Predictions of a model fitted to DFT

ML-r²SCAN gives Li3NdO3 (R-3c) (remark: without LO-TO splitting) a highest optical phonon frequency at Γ of 632 cm^-1.
ML-r²SCAN predicts that the (0 0 1) AgBe2AlS4 surface (I-42m) (from the bulk band edges) has a VBM depth below vacuum of 5.84 eV.
ML-r²SCAN predicts that Y4Mg5In (C2/m) has a shear elastic modulus of 26.8 GPa.
ML-r2SCAN+rVV10 predicts that a single silver impurity atom in vanadium metal (V) (R-3m) has a ΔH_sol (elemental solute reference) of 0.99 eV.